Cr3Ge5Mo2S20 (C2/m) / ML-DFT-HSE06 / predicted VBM–CBM gap 1.3 eV
ordered Cd0.25Zn0.75Te (I-42m) / ML-DD-r2SCANH with spin-orbit coupling / predicted VBM–CBM gap 2.1 eV
Sn3P2Te6 (R3m) / ML-DFT-HSE06 / predicted VBM–CBM gap 0.0 eV
Cs2KPaTe4 (P2/m) / ML-DFT-HSE06 / predicted VBM–CBM gap 1.5 eV
V2CuAg2BaO8 (P-1) / ML-DFT-HSE06 / predicted VBM–CBM gap 3.2 eV
Sn2Ca5As6 (Pbam) / ML-DFT-HSE06 / predicted VBM–CBM gap 0.8 eV
TaBa2N3 (C2/c) / ML-DFT-HSE06 / predicted VBM–CBM gap 3.1 eV
YAg3La2S6 (C2/m) / ML-DFT-HSE06 / predicted VBM–CBM gap 2.9 eV
Zr4H4CuN4O6 (Pmna) / ML-DFT-HSE06 / predicted VBM–CBM gap 2.8 eV
Be3SiO4 (C222) / ML-DFT-HSE06 / predicted VBM–CBM gap 2.7 eV
HgPo2S3 (P21/c) / ML-DFT-HSE06 / predicted VBM–CBM gap 0.9 eV
KCsCaSiS4 (I212121) / ML-DFT-HSE06 / predicted VBM–CBM gap 4.2 eV
HgBeGe2As4 (I-42m) / ML-GW (G0W0 from HSE06) / predicted VBM–CBM gap 0.2 eV
Ag2CeAcNa2Sb2S8 (P21) / ML-G0W0 with spin-orbit coupling / predicted VBM–CBM gap 1.8 eV
O14H10CdN6In2 (P-1) / ML-DFT-HSE06 / predicted VBM–CBM gap 4.9 eV
C16H20CuN14 (P-1) / ML-DFT-HSE06 / predicted VBM–CBM gap 3.6 eV
FeIn3O6 (Ia-3) / ML-DFT-HSE06 / predicted VBM–CBM gap 3.0 eV
HfPdY2O6 (P21/c) / ML-DFT-HSE06 / predicted VBM–CBM gap 3.2 eV
Pb3PdCa3 (C2/m) / ML-DFT-HSE06 / predicted VBM–CBM gap 0.0 eV
ZnMn3P4O14 (P21/c) / ML-DFT-HSE06 / predicted VBM–CBM gap 4.7 eV
AlHg8Mg7O16 (C2/m) / ML-DFT-HSE06 / predicted VBM–CBM gap 0.0 eV
VTcN4H4 (Pbcm) / an ML model of an optimally tuned hybrid with spin-orbit coupling / predicted VBM–CBM gap 1.8 eV
Lu7Ta9Ni2Te5 (Pmmm) / ML-DFT-HSE06 / predicted VBM–CBM gap 0.0 eV
V4RuS8 (P63/mmc) / ML-DFT-HSE06 / predicted VBM–CBM gap 0.3 eV